Note: every value here is a machine-learned estimate of the named method's result; none was calculated or measured. Some random noise has been added.

Going by ML-predicted r2SCAN+rVV10, the work of separation (relaxed separated slabs minus the joined interface, per unit area, with the impurity on its preferred side) for Na(110)/TaB(111) (CrB structure) with 2.5e14 atoms/cm² of hydrogen between film and substrate (remark: this method has passed no lab check, and failed one on pairs that react) should be 1.38 J/m^2.
Within ML-predicted r2SCAN+rVV10, the interfacial work of separation for Fe(110) deposited over nitrogen at 0.45 monolayer coverage on La-terminated La$_{2}$SiO$_{5}$(010) (X1 oxyorthosilicate structure) (remark: this method failed a lab check: a work of adhesion's change between two substrates) comes to 1.34 J/m^2.
ML-predicted DFT (r2SCAN) impurity-modified work of separation for an overlayer of Rh(001) on Ga$_{2}$O$_{3}$(100) (β-gallia structure) with chlorine impurities at 7.1e14 cm⁻² at the buried interface (remark: not checked against measurements): 0.0 J/m^2.
We report the ML-predicted r2SCAN+rVV10 relaxed film-substrate work of separation for the Ta(110)/TiAl-terminated Ti$_{3}$AlN(001) (antiperovskite structure) interface after the addition of an amount of nitrogen equivalent to 1/3 ML (remark: this method has passed no lab check, and failed one on pairs that react) as 3.33 J/m^2.
Estimated relaxed separation work for Au(111) on RuO$_{2}$(101) (rutile structure) with chlorine at 1/3 monolayer coverage between them (remark: this method has passed no lab check, and failed one on pairs that react) (ML-predicted r2SCAN+rVV10): about 0.9 J/m^2.
Using ML-predicted r2SCAN+rVV10, we find that the relaxed work of separation for a layer of CuAu(101) on a substrate of TaN(110) (rock salt structure) with phosphorus impurities at 1.3e15 cm⁻² sandwiched between them (remark: this method has passed no lab check, and failed one on pairs that react) is 1.43 J/m^2.
Density functional theory with ML-predicted r2SCAN+rVV10 puts the work of adhesion (energy per area to part the interface into relaxed surfaces, leaving the impurity where the energy is lower) for TiN(001) deposited over 3.8 atoms/nm² of carbon on Mo$_{5}$Si$_{3}$(101) (W5Si3 structure) (remark: this method has passed no lab check, and failed one on pairs that react) at 2.5 J/m^2.
Density functional theory with ML-predicted r2SCAN+rVV10 puts the film-substrate work of separation (including relaxation, with the impurity remaining on the surface where it is more stable) for Ag(001) deposited over titanium at 1/2 monolayer coverage on Pd$_{2}$Si(11$\bar{2}$1) (Fe2P structure) (remark: this method has passed no lab check, and failed one on pairs that react) at 3.02 J/m^2.
At the ML-predicted DFT (r2SCAN) level, the relaxed film-substrate work of separation for Hf(0001)/HfO$_{2}$(111) (baddeleyite structure) with 1.1e15 atoms/cm² of hydrogen between film and substrate (remark: not checked against measurements) is 1.23 J/m^2.
For reference, the ML-predicted DFT (r2SCAN) separation energy per unit area (after relaxation, impurity kept on the side that minimizes the energy) for the TiN(001)/ThO$_{2}$(110) (fluorite structure) boundary decorated with 9.1e14 atoms/cm² of hydrogen (remark: not checked against measurements) is 0.7 J/m^2.
Applied to TiN(001)/Zr-terminated SrZrO$_{3}$(010) (orthorhombic perovskite structure) with 4.5 sulfur atoms per square nanometre between film and substrate (remark: this method failed a lab check: a work of adhesion's change between two substrates), ML-predicted r2SCAN+rVV10 gives the relaxed work of separation as 0.66 J/m^2.
Note that the ML-predicted r2SCAN+rVV10 relaxed separation work (lower of the values for leaving the impurity on the film or on the substrate) for the W(110)/ZrC(110) (rock salt structure) boundary decorated with 8.0e14 sulfur atoms per square centimetre (remark: this method has passed no lab check, and failed one on pairs that react) is 1.57 J/m^2.
In the ML-predicted DFT (r2SCAN) description of the Pt(001)/WO$_{3}$(001) (monoclinic tungsten trioxide structure) interface with 8.3 atoms of nitrogen per square nanometre (remark: not checked against measurements), the work of separation (relaxed separated slabs minus the joined interface, per unit area, with the impurity on its preferred side) is about 0.2 J/m^2.
Applied to the interface between Au(001) and ReB$_{2}$(10$\bar{1}$0) (rhenium diboride structure) containing oxygen at 0.50 monolayer coverage (remark: not checked against measurements), ML-predicted DFT (r2SCAN) gives the relaxed work of adhesion as 1.1 J/m^2.
The ML-predicted DFT (r2SCAN) value of the interfacial work of separation for Ag(001) on W$_{2}$C(111) (ζ-Fe2N structure) with nitrogen impurities at 9.2e14 cm⁻² where the two meet (remark: not checked against measurements) is 0.8 J/m^2.
